Estimates, from a fitted model

Columns: ML-estimated band-gap energy [electron volts]; ML-estimated Debye temperature [K]
V3Co2BO12 is 1.7 470
KNd2Ag3Te5 is 1.2 170
CdTe2H6O10 is 3.8 330
K0.185Rb1.665Zn1.1GeS4.1 is 3.2 220
KPb2F5 is 5.3 200
Hf2SnS6 is 1.8 230
VSe4 is 0.9 160
Mg0.85Be0.15As4 is 1.1 280
La2PbS5 is 1.7 250
InAs0.93Sb0.07 is 0.34 240
BaSCl is 3.0 210
SnGa2Te4 is 0.73 180
La2Zr2BrO9 is 4.2 410
Ti2CrS5 is 0.26 410
CdSe0.25O0.75 is 1.6 240
CdNb2As2O11 is 3.3 400
CuIr0.5Pt1.5Se4 is 0.40 210
CsBa2(PO3)5 is 7.6 320
SbBrO is 3.0 170
Rb2.92K0.08BP2 is 2.2 170
Bi0.96Sc0.04B3O6 is 4.4 370
Sr5.64Pb0.36RuO8 is 1.3 380
C2 CuSbO1.03S0.97 is 1.5 290
CuNi0.8Mg0.2F4 is 4.1 420